## RhPt6Sn (No. 123)
ML-r2SCAN meta-GGA results
ωp: 4.10 eV

## Ca6SnIn2 (No. 189)
ML-r2SCAN meta-GGA results
ωp: 2.35 eV